Calculated results with some random noise added

diamond cubic Si, Te_Si–v_Si | approximate HSE06 | complex binding energy (Fermi level at the valence band maximum, positive means attraction) 1.62 eV
m-ZrO₂, Nb_Zr–Fᵢ | approximate HSE06 (remark: Nb_Zr–F_i can rearrange into a lower defect; F_i can rearrange into a lower defect) | complex binding energy (Nb_Zr[+] + Fᵢ[−] -> (Nb_Zr–Fᵢ)[0], positive means attraction) 0.05 eV
alpha-quartz SiO₂, F_O–Sn_Si | approximate HSE06 (remark: the host may rearrange around F_O(0)) | complex binding energy (neutral defects, positive means attraction) 1.93 eV
hexagonal GaN, C_Ga–O_N | approximate HSE06 | complex binding energy (neutral defects, positive means attraction) 1.33 eV
monoclinic HfO₂ in P2₁/c, Ti_Hf–v_O | approximate HSE06 | complex binding energy (Ti_Hf[−] + v_O[0] -> (Ti_Hf–v_O)[−], positive means attraction) 0.33 eV
2H-MoS₂ in P6₃/mmc, Cl_S–P_S | approximate HSE06 | complex binding energy (Cl_S[0] + P_S[−] -> (Cl_S–P_S)[−], positive means attraction) -0.48 eV
beta-Ga2O3 in C2/m, Fe on Ga's site next to Hf on Ga's site | approximate HSE06 | complex binding energy (Fermi level in the middle of the gap, positive means attraction) -0.03 eV
hexagonal BN, Si_B–v_B | approximate HSE06 (remark: v_B can rearrange into a lower defect) | complex binding energy (Si_B[0] + v_B[−] -> (Si_B–v_B)[−], positive means attraction) 2.71 eV
4H-SiC, P_Si–P_Si | approximate HSE06 | complex binding energy (neutral defects, positive means attraction) -0.23 eV
α-Al₂O₃ in R3̄c, Y_Al–Oᵢ | approximate HSE06 | complex binding energy (neutral defects, positive means attraction) 0.05 eV